Machine-learning estimates, not calculations

Calculations on fcc Al(100) on a rhombohedral Sr₂NBr(10-14) substrate with ML-r²SCAN+rVV10 (remark: this method failed a lab check: work of separation) yield a separation work of 1.04 J/m². Calculations on tetragonal NiF₂(100) on a rhombohedral CsICl₂(10-11) substrate with ML-r²SCAN+rVV10 yield a separation work of 0.25 J/m².